## Ni$_{16}$GaB$_{7}$ in P3m1, trigonal
ML-r2SCAN+rVV10 results
rigidity modulus: 87 GPa

## Pd$_{4}$CuFe$_{4}$Li in P-3m1, trigonal
ML-r2SCAN results
rigidity modulus: 49 GPa

## RhMg2Zn5 in I4/mmm
ML-r2SCAN results
rigidity modulus: 41.4 GPa

## CuZn$_{8}$ScHf$_{2}$ in P-31m, trigonal
ML-r2SCAN results
rigidity modulus: 56 GPa